Surrogate-model predictions

Al(110)/NaBr(110) by surrogate r2SCAN+rVV10 (remark: this method failed a lab check: work of separation) -> separation work 0.32 J/m²
In(001)/PtCoO2(0001) by surrogate r2SCAN+rVV10 -> separation work 4.2 J/m²
ScPt(110)/CuS(0001) by surrogate r2SCAN+rVV10 -> separation work 2.28 J/m²
LaRu2(110)/InTaO4(110) by surrogate r2SCAN+rVV10 (remark: this method failed a lab check: work of separation) -> separation work 2.65 J/m²
P6/mmm NbAu2(11-20) on Fm-3m PtIn2(111) by surrogate r2SCAN+rVV10 -> separation work 2.24 J/m²
Pmmn TaNi3(010) on R-3c Ni3C(01-12) by surrogate r2SCAN+rVV10 -> separation work 5.27 J/m²
P4/mbm Ta3B2(110) on P-6m2 MoC(11-20) by surrogate r2SCAN+rVV10 -> separation work 4.89 J/m²
YCu5(0001)/CaZn2As2(0001) by surrogate r2SCAN+rVV10 (remark: this method failed a lab check: work of separation) -> separation work 1.77 J/m²
P63/mmc Cr2AlC(10-10) on P4/nmm BaZrN2(001) by surrogate r2SCAN+rVV10 (remark: this method failed a lab check: work of separation) -> separation work 1.15 J/m²
Fm-3m PtIn2(111) on Fm-3m YP(100) by surrogate r2SCAN+rVV10 -> separation work 1.2 J/m²
Hf3Si2(100)/Rb2O(110) by surrogate r2SCAN+rVV10 (remark: this method failed a lab check: work of separation) -> separation work 2.08 J/m²
Pd3S(110)/PdCu3(110) by surrogate r2SCAN+rVV10 -> separation work 3.33 J/m²
AuSn(0001)/Sm2O2S(0001) by surrogate r2SCAN+rVV10 (remark: this method failed a lab check: work of separation) -> separation work 0.78 J/m²
Pt3Sn(111)/Pd2Si(11−21) interface by surrogate r2SCAN+rVV10 (remark: this method has passed no lab check, and failed one on pairs that react) -> ideal work of separation (W_sep) 3.02 J/m²
FeSe2(010)/Na3P(10-10) by surrogate r2SCAN+rVV10 -> separation work 0.63 J/m²
BeTe(110)/MgAl2O4(100) by surrogate r2SCAN+rVV10 -> separation work 2.01 J/m²
Pt(111)/Ni3B(001) by surrogate r2SCAN+rVV10 -> separation work 4.7 J/m²
TaNi3(001)/Ca3VN3(001) by surrogate r2SCAN+rVV10 (remark: this method failed a lab check: work of separation) -> separation work 2.46 J/m²
I41md NbAs(103) on Fddd Ag2SO4(111) by surrogate r2SCAN+rVV10 (remark: this method failed a lab check: work of separation) -> separation work 1.08 J/m²
R-3c Ni3C(01-12) on Fd-3m LuRh2(111) by surrogate r2SCAN+rVV10 -> separation work 4.41 J/m²
Mg(0001)/SrTa2O6(100) by surrogate r2SCAN+rVV10 (remark: this method failed a lab check: work of separation) -> separation work 0.78 J/m²
β-Co(100)/triclinic HfZrO4(001) [baddeleyite (001)] by surrogate r2SCAN+rVV10 (remark: this method failed a lab check: work of separation) -> separation work 1.65 J/m²
RbAgO(110)/MgI2(0001) by surrogate r2SCAN+rVV10 -> separation work 0.24 J/m²
InS(100)/RaF2(111) by surrogate r2SCAN+rVV10 -> separation work 0.89 J/m²
Tl2PtCl6(111)/MgV2O6(10-1) by surrogate r2SCAN+rVV10 -> separation work 0.27 J/m²
Sn(100)/WSi2(101) interface by surrogate r2SCAN+rVV10 (remark: this method has passed no lab check, and failed one on pairs that react) -> ideal work of separation (W_sep) 1.66 J/m²
NbPd3(001)/Sn(100) by surrogate r2SCAN+rVV10 -> separation work 3.03 J/m²
Rh(100)/Fe(110) by surrogate r2SCAN+rVV10 -> separation work 5.25 J/m²
TaSi2(0001)/rhombohedral Ga2O3(0001) by surrogate r2SCAN+rVV10 (remark: this method failed a lab check: work of separation) -> separation work 1.79 J/m²
Pm-3m FeRh(100) on F-43m InSb(100) by surrogate r2SCAN+rVV10 (remark: this method failed a lab check: work of separation) -> separation work 2.64 J/m²
Tc(0001)/YVO4(100) by surrogate r2SCAN+rVV10 (remark: this method failed a lab check: work of separation) -> separation work 1.24 J/m²
Co2AlSi2(11-20)/ZrN(100) by surrogate r2SCAN+rVV10 -> separation work 2.29 J/m²